HgAg<sub>2</sub>GeS<sub>4</sub> (space group #31), neutral sulfur-site vacancy, S-rich conditions by ML-r²SCAN => formation enthalpy 1.5 eV